# Neural-network predictions for possibly hypothetical materials

Crystal, Space group, Theory, Result
MgSc₄Ti₃Nb₁₃Ag₃, "Pnma, no. 62", ML-r2SCAN, states at the Fermi level 1.07 per eV per atom
BaCu₆Sn₂, "P4/mmm, no. 123", ML-r2SCAN, Young's modulus 76 GPa